Estimates from a network trained on simulations for real and hypothetical materials:

YZn4In6 intermetallic (I-42m, #121) by ML-r²SCAN (remark: probably metallic, and in good metals electrons carry most of the heat) → glass limit of κ_lat 0.452 W m⁻¹ K⁻¹
lanthanum gallium silicide (LaGaSi) (Pmmn, #59) by ML-r²SCAN (remark: probably metallic, and in good metals electrons carry most of the heat) → glass limit of κ_lat 0.760 W m⁻¹ K⁻¹
barium strontium indium oxide (BaSr2In6O12) (P-6, #174) by ML-r²SCAN → glass limit of κ_lat 1.15 W m⁻¹ K⁻¹
strontium platinum antimonide (SrPtSb2) (Cmcm, #63) by ML-r²SCAN+rVV10 (remark: probably metallic, and in good metals electrons carry most of the heat) → glass limit of κ_lat 0.424 W m⁻¹ K⁻¹
SrMgPd2In4 intermetallic (Amm2, #38) by ML-r²SCAN (remark: probably metallic, and in good metals electrons carry most of the heat) → glass limit of κ_lat 0.522 W m⁻¹ K⁻¹
PtTi4Mn intermetallic (C2/m, #12) by ML-r²SCAN (remark: probably metallic, and in good metals electrons carry most of the heat) → glass limit of κ_lat 1.07 W m⁻¹ K⁻¹
Mn2TeRu3O12 (P1, #1) by ML-r²SCAN+U → glass limit of κ_lat 1.58 W m⁻¹ K⁻¹
MnAs2S4O16 (P21/c) by ML-r²SCAN+U → glass limit of κ_lat 0.90 W m⁻¹ K⁻¹